# Properties predicted by machine learning

Crystal & Symmetry & System & Functional & Activation energy for migration [eV] \\
\hline
Be$_2$GeN$_2$ & Cmc2$_1$ & migration of the N vacancy, path: the easiest & ML-r²SCAN on a learned potential's paths & 2.33 \\